compound, functional, remark, static dielectric constant
amorphous Al35Ti31Si23B11 oxide, ML-DFT (r2SCAN), a learned potential made the glass, 9
amorphous La60Co36Sc4 oxide, ML-DFT (r2SCAN), a learned potential made the glass, 22
amorphous Cr27Te50Se23, ML-DFT (r2SCAN), a learned potential made the glass, 22
amorphous Si71Ba17Pb12 oxynitride with 59% N, ML-DFT (r2SCAN), a learned potential made the glass, 11
amorphous (SiO2)0.484(HfO2)0.463(Al2O3)0.053, ML-DFT (r2SCAN), a learned potential made the glass, 9
amorphous Hf65La26Ta9 oxide, ML-DFT (r2SCAN), a learned potential made the glass, 21
amorphous Al46Zr33Hf15Co6 oxide, ML-DFT (r2SCAN), a learned potential made the glass, 16
amorphous Si0.86Ti0.14O0.898N0.735, ML-DFT (r2SCAN), a learned potential made the glass, 8
amorphous Sb50Te26S24, ML-DFT (r2SCAN), a learned potential made the glass, 37
amorphous Cu54Nb46 oxide, ML-DFT (r2SCAN), a learned potential made the glass, 20
amorphous Si24Te56Se20, ML-DFT (r2SCAN), a learned potential made the glass, 12
amorphous (Ta2O5)0.342(HfO2)0.336(ZrO2)0.201(TiO2)0.121, ML-DFT (r2SCAN), a learned potential made the glass, 20